However they are worded, all statements below give machine-learned estimates of the named method's results, not calculations or measurements. Some random noise has been added.

In ML-estimated HSE06 hybrid DFT, the attachment energy (one extra neutral interstitial joining a neutral cluster, positive if bound) associated with the dopant-decorated vacancy SeV in diamond cubic Si (Fd-3m) with an interstitial Al atom attached is 5.5 eV.
If ML-estimated HSE06 hybrid DFT is used for a Pt$_{Ge}$-S$_{Ge}$ pair in diamond-cubic Ge, the resulting binding energy (positive if they attract) (between neutral defects) is 1.8 eV.
In the case of the Scᵢ-Pd(Ge) complex in zinc-blende Si₀.₅Ge₀.₅ (ordered alloy structure), the binding energy (positive if they attract) (between neutral defects) from ML-estimated HSE06 hybrid DFT is about 1.94 eV.
The ML-estimated HSE06 hybrid DFT functional places the complex binding energy for neutral defects (positive if bound) for a vanadium atom occupying a Ge lattice site adjacent to a La atom occupying a Ge lattice site in zinc-blende Si<sub>0.5</sub>Ge<sub>0.5</sub> (an ordered alloy) at about 2.2 eV.
System: the Hf_{Ge}–Au_{Si} center in zincblende SiGe (F-43m, #216, an ordered alloy); functional: ML-estimated HSE06 hybrid DFT; E_bind for neutral defects (> 0 is attractive): 1.0 eV.
What does ML-estimated HSE06 hybrid DFT give for the interstitial trapping energy (energy before capture minus energy after, neutral charge states throughout) of a vacancy with three Ga on neighbouring lattice sites in silicon (Si) with one Pt atom in an interstitial position attached? 3.39 eV.
We consider a cluster of two Mg and one As substituted next to a vacancy in Si (remark: all defects neutral), for which the ML-estimated HSE06 hybrid DFT total binding energy is 5.92 eV.
The ML-estimated HSE06 hybrid DFT result for the attachment energy (one extra neutral interstitial joining a neutral cluster, positive if bound) of the Al interstitial attached to a vacancy with three In on neighbouring lattice sites in Ge is about 2.7 eV.
The short answer is that the ML-estimated HSE06 hybrid DFT incremental interstitial binding energy for the complex formed when one Cr atom in an interstitial position joins a complex of one vacancy and four S on adjoining lattice sites in diamond cubic Si (#227) (remark: all defects neutral) is 0.22 eV.
The ML-estimated HSE06 hybrid DFT complex binding energy (neutral pair from neutral constituents, positive means attraction) for a Ca substitutional paired with a Mo interstitial defect (Ca_Si–Mo_i) in diamond cubic Si is 2.4 eV.
Note that the ML-estimated HSE06 hybrid DFT pair binding energy (neutral pair from neutral constituents, > 0 is attractive) for Mg on Ge's site next to Ru on Ge's site in diamond-cubic Ge (Fd-3m) is 1.0 eV.
With the ML-estimated HSE06 hybrid DFT functional, the full dissociation energy (cost of separating the cluster into a vacancy and individual dopants, all neutral) for the vacancy-dopant cluster Al2MgV in diamond cubic Si (Fd-3m) works out to 4.1 eV.
